Surrogate-model predictions

At the estimated HSE06 level, the sulfur-lithium pair ($\mathrm{S_{Si}}$–$\mathrm{Li_{i}}$) in Si (remark: shallow levels aren't counted) shows a transition level below conduction band (+2/+1) of 1.08 eV.